ML PdS$_{2}$ contacted by TaN(100) by ML-r²SCAN+rVV10 -> unrelaxed W$_{sep}$ 3.94 J/m2
Cs$_{2}$SrPbBr$_{6}$ in P4/mmm by ML-DFT-HSE06 -> predicted band gap E$_{g}$ 2.83 eV